Rough figures, taken from calculations and perturbed at random

4H-SiC [P63mc], complex of substitutional As on the Si sublattice and C at a Si site
functional: approximate HSE06
binding energy (Fermi level at the conduction band's bottom): -0.05 eV

zircon, ZrSiO4, P_int in the -1 charge state
functional: approximate HSE06
migration enthalpy (along [0 0 1]): 0.76 eV